Estimates, from a fitted model

# ML-estimated bulk modulus K [GPa]
BaF₆W: 45.6
CGa₂Ti₃: 140
CrS₃Si: 40.4
MoRuS: 209
Ca₀.₄₉Mg₀.₉₈₇Mn₀.₀₀₂Fe₀.₀₁C₂O₆.₅₁₁: 79
HfZrScIn: 83
KCaF3: 50
CoH₃: 97
Al₂C: 142
Na₀.₆Li₀.₄ScF₄: 65
Zn₀.₄₈₈Cu₀.₁₂₂Mn₀.₄₅Fe₁.₉₄O₄: 169
Cs₃F₉PbTc: 27.2
Cs₄O₆₀: 9.8
Fe₀.₅₄Mg₁.₄₆SiO₄ (Fd3̄m, no. 227): 184
InNb₂S: 133
CGeTa₃: 244
H₉ReSr: 26.5
Ca₂GaN₄Ta (Pmn2₁, no. 31): 111
Cu₀.₉₆Ni₀.₀₄I₂O₆ (P2₁, no. 4): 33.5
NbOP: 216
CuGaTe₀.₅S₁.₅: 76
Ti₃Si₀.₄₅Ge₀.₅₅C₂: 172
CGaO2P (I4/mmm): 30.6
CePd2Se2 (I4/mmm): 88